Source of all values: a machine-learned model estimating the named method's output, not calculations or measurements. Some random noise has been added.

The surrogate HSE06 prediction for the pairing energy (neutral pair from neutral constituents, > 0 is attractive) of interstitial Al neighboring vanadium replacing Ga in IGZO (InGaZnO4) (#10, alloy in an ordered configuration) is -0.6 eV.
When Cu(001) on ζ-Fe2N-type V₂C(111) with 0.57 ML of N between them (remark: this method has passed no lab check, and failed one on pairs that react) is treated with surrogate r²SCAN+rVV10, the relaxed film-substrate work of separation is about 1.48 J/m2.
The value we adopt for the surrogate HSE06 pairing energy (> 0 is attractive) for neutral defects of the Cr–F complex (Cr_{Si}–F_{i}) in diamond cubic Si (Fd-3m) is about 1.14 eV.
Checked the surrogate HSE06 binding energy (neutral defects, positive = bound) for a nickel–nickel defect pair (Ni_Si–Ni_i) in zinc-blende SiGe (No. 216, an ordered alloy) and got 1.63 eV.
We report the surrogate r²SCAN best-site segregation energy (interface minus semiconductor interior) for the Be-on-Ge substitution at the interface between Mo₃Si and Ge(111) (remark: an idealized interface) as -1.0 eV.
For the Cr interstitial attached to a dopant-vacancy complex of composition C2V in diamond-cubic Ge (Fd-3m) (remark: all defects neutral), the interstitial trapping energy at the surrogate HSE06 level of theory is about 4.5 eV.
With surrogate r²SCAN, the segregation energy (dopant energy at the best interface site minus that inside the semiconductor) for one C atom in place of a host Si atom in the interfacial region of ReSi (relaxed from COD 4124670)/Si(111) (remark: an idealized interface) is 0.6 eV.
According to surrogate HSE06, the total binding energy (fully separated minus clustered, neutral charge states throughout) for the NBeV complex in germanium equals 2.36 eV.
The table lists the surrogate r²SCAN segregation energy (dopant energy at the best interface site minus that inside the semiconductor) for the Mg-on-Ge substitution at an interface site in the ScIr₂ (relaxed from COD 2310175)/Ge(111) stack (remark: an idealized interface) as -1.39 eV.
